Ca4Zn2Ni9O15 (calcium zinc nickel oxide) (Pc, monoclinic) was studied in ML-r2SCAN+U and HSE06, where its ionic permittivity equals 8.9.

Within ML-r2SCAN, Pt2FeSi4 (platinum iron silicide) (Amm2, orthorhombic) is found to have a Curie Weiss temperature of -6 K.

Cu2MnGeSe2S2 (C2, monoclinic) was studied in ML-r2SCAN, where its vibrational free energy (298 K) equals -22 meV/atom.

Within ML-r2SCAN, TiPd6Ge (titanium palladium germanide) (I4_122, tetragonal) is found to have a highest plasma frequency of 2.98 eV.

Within ML-r2SCAN, Sr2Al11Fe11Co3Sn3 (P-4m2, tetragonal) is found to have a reflectance (550 nm) of 49.1 %.

KMnNpCl6 (potassium manganese neptunium chloride) (P-31c, trigonal) was studied in ML-r2SCAN+U+rVV10, where its distance to the next valence band of its spin equals 0.000 eV.

Within ML-r2SCAN, Zn4MgTe5 (Cm) is found to have a vibrational free energy (50 K) of 23.5 meV/atom.

CaMg5Sb4 (calcium magnesium antimonide) (P-3m1, trigonal) was studied in ML-r2SCAN, where its highest longitudinal phonon frequency at gamma equals 276 cm-1.

Within ML-r2SCAN, Mg14SnSi (magnesium tin silicide) (P-6m2, hexagonal) is found to have a permittivity at 633 nm (ε2) of 19.9.

Sr4Sm2Cu2O9 (strontium samarium copper oxide) (P1, triclinic) was studied in ML-r2SCAN, where its electron density of states mass equals 6.9 m_e.

cubic NaCl (100)/cubic InAs (110) was studied in ML-r2SCAN+rVV10, where its interface dipole equals -0.70 eV.

Co7La intermetallic (P-6m2, hexagonal) was studied in ML-r2SCAN, where its interband ε2 (1 eV) equals 48.0.

Sc2CrAgN (scandium chromium silver nitride) (P4/mmm, tetragonal) was studied in ML-r2SCAN, where its unscreened plasma energy of free electrons equals 3.20 eV.

Cd3SbBr3 (Pm-3m) was studied in ML-r2SCAN+rVV10 shifted to the HSE06 gap, where its refractive index at long wavelengths equals 2.57.

WTeO6 (Pn-3, cubic) was studied in ML-PBEsol+U, where its refractive index equals 2.45.

Within ML-r2SCAN+U, Tl2Mn3F8 (thallium manganese fluoride) (R-3m, rhombohedral) is found to have a volume of 17.9 Å³/atom.